Estimates for ideal, clean interfaces

fcc silver(110)/tetragonal barium orthostannate (001) was studied in ML-estimated r²SCAN+rVV10 (remark: this method failed a lab check: work of separation), where its separation work equals 0.93 J m-2.
Within ML-estimated r²SCAN+rVV10, cubic ZrRu(100)/orthorhombic dicalcium silicide (100) (remark: this method failed a lab check: work of separation) is found to have a separation work of 2.53 J m-2.
Fm-3m HoS(100) on Fd-3m HfW2(111) was studied in ML-estimated r²SCAN+rVV10, where its separation work equals 2.53 J m-2.
Within ML-estimated r²SCAN+rVV10, P63/mcm Zr5Al3C(10-11) on Fm-3m Ni(110) is found to have a separation work of 4.15 J m-2.
Within ML-estimated r²SCAN+rVV10, cubic HoTl(111)/hexagonal YCu5(11-21) is found to have a separation work of 2.56 J m-2.
Within ML-estimated r²SCAN+rVV10, tetragonal V3B2(100)/orthorhombic magnesium orthosilicate (101) (remark: this method failed a lab check: work of separation) is found to have a separation work of 2.83 J m-2.
Within ML-estimated r²SCAN+rVV10, Fddd TiGe2(010) on Fd-3m Ti2C(100) is found to have a separation work of 2.4 J m-2.
Within ML-estimated r²SCAN+rVV10, orthorhombic indium monosulfide (101)/cubic copper(I) iodide (110) is found to have a separation work of 0.37 J m-2.